Estimates from a network trained on simulations for real and hypothetical materials (not simulated directly):

ML-r²SCAN gives the (100) surface of Hf2Se (space group I4/mcm) an isotropic surface stress f (tensile positive) of 0.97 N/m.

ML-r²SCAN gives a (111)-oriented surface of NbSr7Si2N9 (space group P21/m) an isotropic surface stress f (tensile positive) of 0.82 N/m.

ML-r2SCAN+rVV10 gives a (100)-oriented surface of ScAgSeS (space group Cm) an isotropic surface stress f (tensile positive) of 0.49 N/m.

ML-r2SCAN+rVV10 predicts that a (10-110)-oriented surface of PrRbTe2 (space group R-3m) has an isotropic surface stress f (tensile positive) of 0.27 N/m.

ML-r²SCAN gives a (01-15)-oriented surface of In4Te3 (space group R-3m) an isotropic surface stress f (tensile positive) of 0.37 N/m.

ML-r²SCAN predicts that a (100)-oriented surface of InCu2Rh (space group Fm-3m) has an isotropic surface stress f (tensile positive) of 1.76 N/m.

ML-r²SCAN gives a (021)-oriented surface of Mo2Sc2C3 (space group C2/m) an isotropic surface stress f (tensile positive) of 1.34 N/m.

ML-r2SCAN+rVV10 predicts that a (011)-oriented surface of C24H32HfP4O6 (space group P-1) has an isotropic surface stress f (tensile positive) of 0.05 N/m.

ML-r²SCAN predicts that a (001)-oriented surface of AlTcGe (space group C2/c) has an isotropic surface stress f (tensile positive) of 2.31 N/m.

ML-r2SCAN+U gives a (010)-oriented surface of Mn2Y2O5 (space group Cm) an isotropic surface stress f (tensile positive) of 1.02 N/m.

ML-r²SCAN predicts that a (001)-oriented surface of In2CuPS2 (space group I-4m2) has an isotropic surface stress f (tensile positive) of -0.11 N/m.

ML-r²SCAN predicts that the (131) surface of Mn5Hg (space group C2/m) has an isotropic surface stress f (tensile positive) of 1.12 N/m.

ML-r2SCAN+rVV10 predicts that the (-111) surface of AgPH2Se4 (space group P1) has an isotropic surface stress f (tensile positive) of 0.07 N/m.

ML-r²SCAN predicts that a (001)-oriented surface of Co3Fe7Ga3V2 (space group Cm) has an isotropic surface stress f (tensile positive) of 1.77 N/m.

ML-r2SCAN+rVV10 gives a (11-20)-oriented surface of CuGePSe (space group R3m) an isotropic surface stress f (tensile positive) of 0.72 N/m.

ML-r²SCAN gives the (10-11) surface of BaRu2O6 (space group P-31m) an isotropic surface stress f (tensile positive) of 0.31 N/m.

ML-r²SCAN predicts that a (100)-oriented surface of Pd2BaS3 (space group P41212) has an isotropic surface stress f (tensile positive) of 0.19 N/m.

ML-r²SCAN gives a (001)-oriented surface of InCuCa (space group Pnma) an isotropic surface stress f (tensile positive) of 0.67 N/m.

ML-r²SCAN gives a (010)-oriented surface of MnAg2GeS4 (space group Pmn21) an isotropic surface stress f (tensile positive) of 0.13 N/m.

ML-r²SCAN predicts that the (110) surface of Mg3GaCoCu2Bi (space group Fm-3m) has an isotropic surface stress f (tensile positive) of 1.16 N/m.

ML-r²SCAN gives a (100)-oriented surface of Pd9Nb2Mg (space group I4mm) an isotropic surface stress f (tensile positive) of 1.76 N/m.

ML-r²SCAN gives a (10-1)-oriented surface of Gd4KH3Br8 (space group P21/m) an isotropic surface stress f (tensile positive) of 0.12 N/m.

ML-r²SCAN predicts that a (211)-oriented surface of Ni3Fe (space group Pm-3m) has an isotropic surface stress f (tensile positive) of 2.09 N/m.

ML-r²SCAN gives the (11-20) surface of Ba6Sr3PdO11 (space group R-3c) an isotropic surface stress f (tensile positive) of 0.83 N/m.